Rough figures, taken from calculations and perturbed at random.

System: the BAs(110)–ZrN interface (remark: this method failed a lab check: a barrier's change between two contacts on one III–V crystal; this method failed a lab check: a barrier's change between two nitrides or other such compounds on Si or Ge); functional: approximate r2SCAN with HSE06 band edges; barrier height Φ$_{Bp}$: about 0.24 eV.
The table lists the approximate HSE06 hybrid DFT dopant energy in bulk Ge relative to bulk Si$_{0.25}$Ge$_{0.75}$ for B_Ge or B_Si at the Ge/Si$_{0.25}$Ge$_{0.75}$(001) heterointerface (1.59×10¹⁴ per cm²) (remark: the alloy is an ordered stand-in) as -0.2 eV.
Approximate HSE06 hybrid DFT predicts the metastable (−/2−) level's depth below the conduction band minimum for a defect pair of interstitial H and substitutional C on the N site in Si$_2$N$_2$O (Cmc2$_1$) (remark: C_N–H_i(-2) is lower with its parts further apart) to be about 2.7 eV.
Using approximate r2SCAN meta-GGA, we find that the binding energy E$_b$ ((Y$_\text{Hf}$–V$_\text{O}$)$^{•}$ from Y$_\text{Hf}$′ + V$_\text{O}^{••}$, positive if bound) for a defect pair of an O vacancy and substitutional Y on the Hf site in monoclinic HfO$_2$ is 0.82 eV.
Using approximate HSE06 hybrid DFT, we find that the migration energy (E$_m$) parallel to [0 1 0] for P interstitial migration in Ga$_2$O$_3$ (C2/m, β-phase, charge state +5) (remark: In r2SCAN a form with the displaced host atom further from the guest, or the host further rearranged, lies up to 0.2 eV below the lowest compact form) is about 2.37 eV.
With the approximate HSE06 hybrid DFT functional, the migration energy (E$_m$) parallel to [0 1 0] for migration of the Hf$_\text{Al}$–V$_\text{Al}$ pair in Al$_2$O$_3$ (C2/m, θ-phase, charge state -2) works out to 2.33 eV.
Going by approximate HSE06 (Ansatz, unrelaxed), the electron barrier height shift for B for Si in plane 3 (site 1, with 4 Si as neighbours) at a contact of amorphous Ni0.50Si0.50 on Si, sample 1 should be about 0.5 eV.
Approximate HSE06 hybrid DFT predicts the segregation energy from bulk GaAs for Zn_Al or Zn_Ga at the Al$_{0.25}$Ga$_{0.75}$As/GaAs(001) interface (1.56×10¹⁴ per cm²) to be 0.02 eV.
Here the work of separation W$_{sep}$ for the AgMg(110)/ZrO$_2$(001) (baddeleyite structure) interface (remark: this method failed a lab check: a work of adhesion's change between two substrates) is given by approximate r2SCAN+rVV10 as 0.91 J/m^2.
Note on Al migration by the interstitial mechanism in ZrO2 (P42/nmc, tetragonal, charge +3) (remark: 1 of the search's elastic bands or relaxations gave no result, which could hide a lower path; The r2SCAN search in 96 sites also met a path whose top is at only about 2.1 eV): (0 0 1) in-plane migration barrier with approximate r2SCAN meta-GGA is 3.5 eV.
Method: approximate HSE06 hybrid DFT; property: (2−/3−) level's depth below the conduction band minimum; structure: a defect pair of interstitial F and a Si vacancy in 4H-SiC (remark: v_Si–F_i can rearrange into a lower defect); value: about 0.44 eV.
Within the approximate r2SCAN meta-GGA approximation, the vacancy formation energy E$_f$ for migration of the W$_\text{Cu}$–V$_\text{Cu}$ pair in Cu (Fm$\bar{3}$m, fcc) takes the value 1.67 eV.
The grain boundary segregation free energy for Ta alloyed with Bi (T = 700 K), according to approximate r2SCAN meta-GGA, is about -0.73 eV.
The approximate r2SCAN meta-GGA result for the E$_{seg}$ (from bulk Si) of beryllium occupying Ge or Si lattice sites at the interface of Si$_{0.5}$Ge$_{0.5}$ on (111)-oriented silicon (0.65×10¹⁴ per cm²) (remark: the alloy is an ordered stand-in) is -0.70 eV.
